{"formula": "Hf12Zr4N4O5", "sg": "P222", "xc": "ML-r2SCAN", "estimated E_g [eV]": 0.00}
{"formula": "monoclinic KO2F2(100)", "sg": "C2/m, monoclinic", "xc": "ML-r2SCAN+rVV10", "E_surf [J/m2]": 0.20}
{"formula": "tetragonal Sc4AsS3(001)", "sg": "I4/mmm, tetragonal", "xc": "ML-r2SCAN+rVV10", "E_surf [J/m2]": 0.84}
{"formula": "orthorhombic NiGd2BaO5", "sg": "Immm, orthorhombic", "xc": "ML-r2SCAN+U and HSE06", "electronic dielectric constant": 4.23}